# Values estimated by a neural network for known or invented materials (not first-principles results)

At the ML-r2SCAN level, La8ScMg2 [C2/m, #12] shows a modulus of rigidity (G) of 14.2 GPa.
At the ML-r2SCAN level, LaPuSc6 [P-6m2] shows a modulus of rigidity (G) of 27.4 GPa.